# A fitted model's guesses for known or invented materials (not first-principles results)

crystal; functional; remark; result
NaNbO3/BaTi0.75Ge0.25O3 on KTaO3(001); an ML model of a dielectric-dependent hybrid+SOC; this method failed a lab check; conduction band offset ΔEc (positive if lower in NaNbO3) 0.28 eV
β-Al0.25In0.5Ga1.25O3/β-Al0.25Ga1.75O3 on β-AlIn0.5Ga0.5O3(−201); an ML model of a dielectric-dependent hybrid+SOC; this method failed a lab check; conduction band offset ΔEc (positive if lower in β-Al0.25In0.5Ga1.25O3) 0.10 eV
β-Al0.75In0.5Ga0.75O3/β-(Al0.625Ga0.375)2O3 on a (010) β-Al0.75In0.25GaO3 substrate; an ML model of a dielectric-dependent hybrid+SOC; this method failed a lab check; conduction band offset ΔEc (positive if lower in β-Al0.75In0.5Ga0.75O3) 1.35 eV
β-AlGaO3/β-(Al0.375Ga0.625)2O3 on a (001) β-AlIn0.25Ga0.75O3 substrate; an ML model of a dielectric-dependent hybrid+SOC; this method failed a lab check; conduction band offset ΔEc (positive if lower in β-AlGaO3) -0.28 eV
β-Al0.75In0.5Ga0.75O3/β-(Al0.75Ga0.25)2O3 on a (−201) β-Al0.25In0.25Ga1.5O3 substrate; an ML model of a dielectric-dependent hybrid+SOC; this method failed a lab check; conduction band offset ΔEc (positive if lower in β-Al0.75In0.5Ga0.75O3) 0.89 eV
Ba0.5Ca0.5TiO3/BaZr0.5Sn0.5O3 on a (001) KTaO3 substrate; an ML model of a dielectric-dependent hybrid+SOC; this method failed a lab check; conduction band offset ΔEc (positive if lower in Ba0.5Ca0.5TiO3) 2.76 eV
SrTiO3/NaTaO3 on a (001) Ba0.5Ca0.5SnO3 substrate; an ML model of a dielectric-dependent hybrid+SOC; this method failed a lab check; conduction band offset ΔEc (positive if lower in SrTiO3) 0.31 eV
BaSnO3/Sr0.5Pb0.5Zr0.5Ge0.5O3 on a (001) YLuO3 substrate; an ML model of a dielectric-dependent hybrid+SOC; this method failed a lab check; conduction band offset ΔEc (positive if lower in BaSnO3) 2.38 eV
Ba0.5Sr0.5Sn0.5Ti0.5O3/CaSnO3 on a (001) SrHf0.5Ti0.5O3 substrate; an ML model of a dielectric-dependent hybrid+SOC; this method failed a lab check; conduction band offset ΔEc (positive if lower in Ba0.5Sr0.5Sn0.5Ti0.5O3) -0.81 eV
β-AlIn0.5Ga0.5O3/β-(Al0.75In0.25)2O3 on a (−201) β-Al1.5Ga0.5O3 substrate; an ML model of a dielectric-dependent hybrid+SOC; this method failed a lab check; conduction band offset ΔEc (positive if lower in β-AlIn0.5Ga0.5O3) 0.77 eV
PbHf0.75Sn0.25O3/Ba0.5Pb0.5SnO3 on a (001) SrTiO3 substrate; an ML model of a dielectric-dependent hybrid+SOC; this method failed a lab check; conduction band offset ΔEc (positive if lower in PbHf0.75Sn0.25O3) -0.60 eV
Ba0.5Pb0.5Zr0.25Ti0.75O3/SrTi0.75Ge0.25O3 on a (001) Ba0.5Pb0.5TiO3 substrate; an ML model of a dielectric-dependent hybrid+SOC; this method failed a lab check; conduction band offset ΔEc (positive if lower in Ba0.5Pb0.5Zr0.25Ti0.75O3) 0.33 eV